Predictions of a model fitted to DFT

1. PdPtHg2 [P4/mmm], (110) surface: ML-DFT (r2SCAN) r²SCAN adsorption energy of O 2.15 eV
2. MgTaRhIr [F-43m], (111) slab: ML-RPBE ΔE_ads(CO) at the RPBE level -1.60 eV